amorphous 39GeO2-32TeO2-29PbO (mol%)
functional: ML-r2SCAN
remark: a learned potential made the glass
static dielectric constant: 15

amorphous 64.2ZrO2-25.8Na2O-10.1SiO2 (mol%)
functional: ML-r2SCAN
remark: a learned potential made the glass
static dielectric constant: 15

amorphous Lu88Zr12 oxide
functional: ML-r2SCAN
remark: a learned potential made the glass
static dielectric constant: 16

amorphous Hf83Al12La5 oxynitride with 38% N
functional: ML-r2SCAN
remark: a learned potential made the glass
static dielectric constant: 22

amorphous 66SiO2-31HfO2-3MgO (mol%)
functional: ML-r2SCAN
remark: a learned potential made the glass
static dielectric constant: 6.8

amorphous Ge26As40P8Te26
functional: ML-r2SCAN
remark: a learned potential made the glass
static dielectric constant: 21

amorphous Hf74Mg20Si6 oxide
functional: ML-r2SCAN
remark: a learned potential made the glass
static dielectric constant: 17

amorphous Hf51Nb31Ge18 oxide
functional: ML-r2SCAN
remark: a learned potential made the glass
static dielectric constant: 17

amorphous Co8Si61C10N21 (ρ = 2.835 g/cm³)
functional: ML-r2SCAN
remark: a learned potential made the glass
static dielectric constant: 16

amorphous Ta60Ba40 oxynitride with 60% N
functional: ML-r2SCAN
remark: a learned potential made the glass
static dielectric constant: 17

amorphous B7P30Se63
functional: ML-r2SCAN
remark: a learned potential made the glass
static dielectric constant: 9

amorphous Si74C26 (ρ = 2.525 g/cm³)
functional: ML-r2SCAN
remark: a learned potential made the glass
static dielectric constant: 18